crystal  method  remark  energy of formation from the elements [eV/atom]
a-WHfTi (atomic ratio W:Hf:Ti = 61:32:7)  ML-r2SCAN  a learned potential made the glass  0.26
amorphous O57Hf37H6 at 2.506 g/cm³  ML-r2SCAN+rVV10  a learned potential made the glass  -3.26
amorphous Co90B10 oxide  ML-r2SCAN+rVV10  a learned potential made the glass  -1.63
amorphous Fe77Hf11Co12  ML-r2SCAN  a learned potential made the glass  0.05